crystal; space group; system; method; remark; result
cubic Ca3AsCl3; Pm-3m; H_i, growth conditions giving the lowest defect formation energy; ML-r2SCAN+rVV10 with HSE06 band edges; further charges may be stable; formation energy (EF = Eg/2) 1.61 eV
tetragonal RbVO5Sb; P42/m; calculated at 300 K; ML-r2SCAN+U; -; isotopically pure κph 1.77 W/m·K
C20H36N4O10; P-1; -; ML-DFT-r2SCAN; -; electronic dielectric constant 2.48
interface between Mg3La and c-BN(001); -; -; ML-r2SCAN with HSE06 band edges; this method failed a lab check; Ec − EF at the interface 3.22 eV
michenerite (BiPdTe); -; -; ML-r2SCAN+rVV10; -; bulk modulus K 86 GPa
cubic gallium antimonide (GaSb); F-43m; Sn_Sb; ML-r2SCAN+rVV10 with HSE06 band edges; further charges may be stable; transition level ε(0/+) measured from the VBM 0.01 eV
monoclinic HgAg2GeTeO3; Cm; H_i; an ML model of the study of a defect (r2SCAN+rVV10, against HSE06's band edges); further charges may be stable; formation energy of the defect with the Fermi level at mid-gap, under growth conditions that favour it 0.60 eV
(312)-oriented tetragonal Bi4AuCsGe surface; I-4m2; -; ML-DFT-r2SCAN; -; γ_surf 0.25 J m⁻²
monolayer WSSe (Se side down) on Tl(0001); -; -; ML-r2SCAN+rVV10; -; energy per unit area to separate the interface into unrelaxed slabs 0.41 J m⁻²
Si2ON2; Cmc21; Ag on Si's site; ML-r2SCAN with HSE06 band edges; further charges may be stable; transition level ε(−/0) measured from the VBM 2.00 eV
amorphous Al70Ga30 oxide; -; -; ML-r2SCAN+rVV10; a learned potential made the glass; formation energy per atom -2.84 eV atom⁻¹
BiScO3/BaSn0.5Ge0.5O3 on a (001) KNb0.25Sb0.75O3 substrate; -; -; an ML model of a dielectric-dependent hybrid + spin-orbit coupling; this method failed a lab check; conduction-band offset (BaSn0.5Ge0.5O3 minus BiScO3) -2.55 eV
trigonal Ni2RbSe3; P-3m1; -; ML-r2SCAN+rVV10; -; ΔEf -0.65 eV atom⁻¹
a-S0.59Ge0.32As0.09; -; -; ML-DFT-HSE06; a learned potential made the glass; predicted energy gap excluding band tails 2.66 eV
In0.3125Ga0.6875As0.375Sb0.625/In0.5Ga0.5As0.3125Sb0.6875 on a (110) In0.0625Al0.9375Sb substrate; -; -; ML-HSE06 + spin-orbit coupling; this method failed a lab check; valence-band offset (In0.3125Ga0.6875As0.375Sb0.625 minus In0.5Ga0.5As0.3125Sb0.6875) 0.02 eV
rhombohedral Al4IrLuGeSi; R3m; -; ML-DFT-r2SCAN; -; modulus of rigidity 56 GPa
tetragonal AgIrLa6; I4/mmm; -; ML-DFT-r2SCAN; -; ΔEf -0.26 eV atom⁻¹
monoclinic PtCu2Y2Sr2BaO10; C2/m; -; ML-DFT-HSE06; -; predicted energy gap 3.47 eV
tetragonal BiCa2Sr2SbO; I4mm; -; ML-DFT-HSE06; -; electronic dielectric constant 7.60
AgNbO3/PbZr0.25Ge0.75O3 on NdScO3(001); -; -; an ML model of a dielectric-dependent hybrid + spin-orbit coupling; this method failed a lab check; valence-band offset (AgNbO3 minus PbZr0.25Ge0.75O3) 0.05 eV
tetragonal In3Tl3Lu2Te6S3; P4bm; -; ML-DFT-r2SCAN; -; r2SCAN-calculated ε_inf 9.0
interface between Au3In and Ga2AsP(110); -; -; ML-DFT-r2SCAN; -; energy per unit interface area 0.54 J m⁻²
monoclinic Ca4CSe; C2/m; -; ML-r2SCAN+rVV10; -; ΔEf -0.73 eV atom⁻¹
cubic Bi2K; Fd-3m; -; ML-DFT-r2SCAN; -; ΔEf -0.33 eV atom⁻¹